All values below are estimates from a machine-learned model of what the named method would give, not calculations or measurements. Some random noise has been added.

Applied to the H-on-O substitution as a nearest neighbour of the W_In substitutional defect in bixbyite In2O3 (remark: all defects neutral), ML-HSE06 gives the binding energy as -1.8 eV.
[ML-HSE06] The pair binding energy (neutral charge states, negative if unbound) for Pd at an interstitial site and S occupying one O site in adjacent positions in the Y2O3 lattice is about 0.9 eV.
Going by ML-HSE06, the pair binding energy for a pair of adjacent defects in BN (P63/mmc) comprising substitutional Cl on the N site and substitutional Ni on the B site (remark: all defects neutral) should be 5.14 eV.
For zircon, ZrSiO4 containing the Bi-on-O substitution and As at a site normally held by O as nearest neighbours, we find the ML-HSE06 pair binding strength (energy by which the neutral pair lies below its separate neutral constituents) to be about 1.84 eV.
Applied to one Y atom in place of a host In atom next to interstitial Ti in zinc-blende InP, ML-HSE06 gives the pair binding strength (energy by which the neutral pair lies below its separate neutral constituents) as 0.3 eV.
Based on ML-HSE06, the neutral-pair binding energy for one Li atom in an interstitial position and interstitial Na in adjacent positions in the InGaZnO4 (P2/m) lattice is estimated at 0.7 eV.
If you need the binding energy (drop in energy from two distant neutral defects to one neutral pair) for one As atom in place of a host O atom paired with S at a site normally held by O at nearest-neighbour distance in LaAlO3 (R-3c), ML-HSE06 gives 0.7 eV.
